## Ta3Sc in contact with Al2O3
ML-DFT-r2SCAN results
remark: a learned potential made the glass; this method failed a lab check
effective gate work function φm,eff: 3.6 eV

## amorphous Zr42Co28Ti16Ta14 oxide
ML-DFT-r2SCAN results
remark: a learned potential made the glass
static dielectric constant ε0: 21

## Ga4Co5 (I4/mmm, tetragonal)
ML-DFT-PBEsol results
formation enthalpy: -0.2 eV per atom

## Rb3BAs2 (C2/c, monoclinic), (11-1) facet
ML-DFT-r2SCAN results
specific surface energy: 0.2 J/m2

## NbErSr2O6 (Fm-3m, cubic), neutral V_O, O-rich
ML-DFT-HSE06 results
ΔEf: 6.5 eV

## Pb3Sc in contact with Al2O3, with 2 O/nm² at the interface
ML-DFT-r2SCAN results
remark: a learned potential made the glass
unrelaxed interfacial separation energy per unit area: 1.9 J/m2

## FePO4 (Pnma), at 300 K
ML-r2SCAN+U results
lattice thermal conductivity κl in the absence of isotopic disorder: 7 W m⁻¹ K⁻¹

## YN (P63mc), (10-10) surface
an ML model of the study of adsorption in HSE06 (starting from r2SCAN's structures) results
hybrid-DFT (HSE06) adsorption energy for *H: -0.6 eV